Estimates from a network trained on simulations for real and hypothetical materials (not calculations)

| compound | space group | method | Debye temperature from the mean phonon frequency [K] |
|---|---|---|---|
| triclinic MnV2O6 | P-1, no. 2 | ML-DFT (r2SCAN) | 757 |